| formula | symmetry | method | energy of formation [eV/atom] |
|---|---|---|---|
| ZrAl15C8P8 | C2 | ML-r²SCAN+rVV10 | -0.3 |